A machine-learned model estimated all of the following values to approximate the stated functional; they are not calculations or measurements. Some random noise has been added.

Going by ML-estimated r2SCAN, the bulk-to-interface segregation energy for an interstitial Cu atom at the SiGe3(001) face beneath a layer of amorphous SiO2 (remark: an idealized interface; a learned potential made the glass) should be -1.1 eV.
The ML-estimated r2SCAN prediction for the minimum segregation energy (interface minus semiconductor interior, at the most favourable site) of P on a host lattice site at the boundary between SiGe(001) and a film of amorphous Ti0.8Si0.2O2 (remark: an idealized interface; a learned potential made the glass) is -0.9 eV.
Entry for the Ti2Pd3/Si(001) interface with one W atom in an interstitial position (remark: an idealized interface): ML-estimated r2SCAN interface segregation energy = -2.2 eV.
The ML-estimated r2SCAN value of the interface segregation energy (lowest-energy interface site minus semiconductor bulk site) for a single Ga atom replacing Ge at the Ge(001) face beneath a layer of NiSi (remark: an idealized interface) is about -0.25 eV.
Using ML-estimated r2SCAN, we find that the bulk-to-interface transfer energy (dopant energy at the best interface site minus that in the semiconductor) for Te substituting for Si at the plane of contact between amorphous SiO2 and SiGe3(001) (remark: an idealized interface; a learned potential made the glass) is -1.7 eV.
The best-site segregation energy (interface minus semiconductor interior) that ML-estimated r2SCAN assigns to one Cr atom in an interstitial position at the interface that SiGe(110) forms with Al (fcc) (remark: an idealized interface) is -2.7 eV.
Evaluating the segregation energy for interstitial Mo at the interface of Ti2Ga3 on Si(111) (remark: an idealized interface) with ML-estimated r2SCAN gives -2.04 eV.
With the ML-estimated r2SCAN functional, the interfacial segregation energy for the Sc interstitial located at the Si(001)/Sn boundary (remark: an idealized interface) works out to about -2.1 eV.
In the case of As occupying one Si site at the interface of Si(110) with an overlayer of TaV2 (remark: an idealized interface), the interfacial segregation energy from ML-estimated r2SCAN is about -0.77 eV.
The short answer is that the ML-estimated r2SCAN energy of segregation (dopant at the optimal interface site minus dopant in the semiconductor) for the Y/Si(111) heterointerface hosting the N interstitial (remark: an idealized interface) is -2.9 eV.
The short answer is that the ML-estimated r2SCAN minimum segregation energy (interface minus semiconductor interior, at the most favourable site) for C substituting for Si at the interface of NbO (relaxed from COD 1010410) on Si(111) (remark: an idealized interface) is -0.5 eV.
At the ML-estimated r2SCAN level, the dopant segregation energy (best interface site relative to the semiconductor interior, negative if the interface is preferred) for Al on a host lattice site where Ru (hcp) meets Si(110) (remark: an idealized interface) is -1.4 eV.
The interface segregation energy for Bi substituting for Si at the SiGe(001) face beneath a layer of V3Si (remark: an idealized interface), according to ML-estimated r2SCAN, is -0.90 eV.
In the ML-estimated r2SCAN description of Pt at an interstitial site at the interface of Ge(110) with an overlayer of Ru2Si (remark: an idealized interface), the energy of segregation (dopant at the optimal interface site minus dopant in the semiconductor) is about -1.93 eV.
For the segregation energy (best interface site versus semiconductor bulk, negative values favour pile-up) of the YIn/Si(111) heterointerface hosting a single F interstitial (remark: an idealized interface), ML-estimated r2SCAN yields -3.36 eV.
For the interface segregation energy (referenced to the dopant inside the semiconductor, negative if the best interface site attracts it) of the P-on-Ge substitution at an interface site in the Sb (arsenic type)/Ge(001) stack (remark: an idealized interface), ML-estimated r2SCAN yields about -1.1 eV.
With exchange and correlation described by ML-estimated r2SCAN, the bulk-to-interface transfer energy (dopant energy at the best interface site minus that in the semiconductor) for a single S interstitial at the Si(110) face beneath a layer of Ti3Rh5 (remark: an idealized interface) is -2.8 eV.
